Surrogate-model predictions

## Pm-3m NiAl(110) on Fd-3m MgAl2O4(110)
surrogate r²SCAN+rVV10 results
remark: this method failed a lab check: work of separation
interface separation energy: 1.42 J m-2

## Mo$_{2}$N(001) grown on VB(010)
surrogate r²SCAN+rVV10 results
interface separation energy: 6.55 J m-2

## Ca(100) grown on Ta$_{2}$Si(211)
surrogate r²SCAN+rVV10 results
interface separation energy: 2.17 J m-2

## Pd$_{7}$Se$_{4}$(100) grown on tetragonal ZrO$_{2}$(001)
surrogate r²SCAN+rVV10 results
remark: this method failed a lab check: work of separation
interface separation energy: 1.06 J m-2